Crystal  Symmetry  Case  Method  Remark  Valence band maximum below the vacuum level [eV]
Na3HfRuO6  R-3c  (0001) surface, from the bulk band edges  ML-r2SCAN  -  3.91
tetragonal Ca2CuInO3S  P4/nmm  (100)-oriented surface, from the bulk band edges  ML-HSE06  -  4.17
triclinic AcAsMnO5  P-1  (1-12)-oriented surface, from the bulk band edges  ML-r2SCAN+U  -  5.57
monoclinic Br6HoLi3  P21/c  (102)-oriented surface, from the bulk band edges  ML-r2SCAN+rVV10  4f levels left out  7.56
tetragonal O4SiSn  I41/a  (101)-oriented surface, from the bulk band edges  ML-r2SCAN  -  7.88
orthorhombic Rb3S4Ta  Pnma  (100)-oriented surface, from the bulk band edges  ML-r2SCAN  -  4.86
monoclinic F8NbSc2  C2/m  (010)-oriented surface, from the bulk band edges  ML-r2SCAN+U  -  3.97
monoclinic CaO8P2Si  C2/m  (11-2)-oriented surface, from the bulk band edges  ML-r2SCAN  -  8.28
Al2Se3  P2/m  (001) surface, from the bulk band edges  ML-r2SCAN+rVV10  -  5.85
orthorhombic CdDyKTe3  Cmcm  (011)-oriented surface, from the bulk band edges  ML-r2SCAN+rVV10  4f levels left out  5.08
BaNi(PO4)2  P-3  (11-20) surface, from the bulk band edges  ML-r2SCAN+U  -  8.55
YInO3  P63cm  (10-10) surface, from the bulk band edges  ML-HSE06  -  6.30
hexagonal Cl9In2K3  P63/mmc  (21-30)-oriented surface, from the bulk band edges  ML-HSE06  -  7.77
orthorhombic KBr·2H2O  Pmc21  (110)-oriented surface, from the bulk band edges  ML-r2SCAN+rVV10  -  6.51
rock-salt sodium hydride  -  (331)-oriented surface, from the bulk band edges  ML-HSE06  -  5.07
monoclinic CaS3Te  P21/c  (100)-oriented surface, from the bulk band edges  ML-r2SCAN  -  5.43
orthorhombic CaF4OV  Fdd2  (010)-oriented surface, from the bulk band edges  ML-HSE06  -  7.88
NaTaS5  P21/c  (001) surface, from the bulk band edges  ML-HSE06  -  5.67
orthorhombic O5Sr2W  Pna21  (110)-oriented surface, from the bulk band edges  ML-r2SCAN+U  -  5.54
trigonal O11Si2Ta6  P-3m1  (02-21)-oriented surface, from the bulk band edges  ML-r2SCAN  -  4.48
Li4Pr2BeSiO8  P-42m  (001) surface, from the bulk band edges  ML-r2SCAN  4f levels left out  4.66
Cs7TaP4  Pmn21  (010) surface, from the bulk band edges  ML-HSE06  -  1.98
monoclinic Au2FeO6P  C2/m  (20-1)-oriented surface, from the bulk band edges  ML-r2SCAN  -  6.67
monoclinic Ca4S3Se  C2/m  (31-1)-oriented surface, from the bulk band edges  ML-r2SCAN+rVV10  -  4.98